Values estimated by a neural network for known or invented materials (not calculations)

1. RbZr2(AsO4)3 (Fmm2): ML-DFT-r2SCAN electron band mass 2.2 m_0
2. La2Pd3Ga4Ge (P-4m2): ML-r2SCAN, quasi-harmonic to first order direction-averaged linear expansion coefficient αL(300 K) computed with the r2SCAN functional 13 10⁻⁶/K